Estimated by a model fitted to DFT

Compound; Symmetry; Case; Theory; Remark; Result
monoclinic HfO2; P21/c; Cr_i interstitial beside indium replacing a hafnium atom; ML-predicted HSE06; shallow levels aren't counted; +2/+1 level, VBM-referenced 2.45 eV
alpha-quartz SiO2; P3221; Ga_Si-Sr_Si complex; ML-predicted HSE06; shallow levels aren't counted; transition level above valence band (-2/-3) 4.76 eV
monoclinic ZrO2; -; complex of Ag on the Zr site and an In_Zr substitution; ML-predicted HSE06; shallow levels aren't counted; transition level above valence band (+1/0) 0.41 eV
wurtzite AlN; -; interstitial C next to interstitial Li; estimated HSE06; shallow levels aren't counted; thermodynamic charge transition level (0/-1) from the valence band 3.18 eV
α-Al2O3; -; one Mn atom in an interstitial position and the Na_Al substitutional defect on neighbouring sites; ML-HSE06; shallow levels aren't counted; thermodynamic charge transition level (-2/-3) from the valence band 8.02 eV
diamond cubic Si; Fd-3m; interstitial Cl next to interstitial vanadium (V, which isn't a vacancy); surrogate DFT-HSE06; shallow levels aren't counted; transition level above valence band (+1/0) 0.73 eV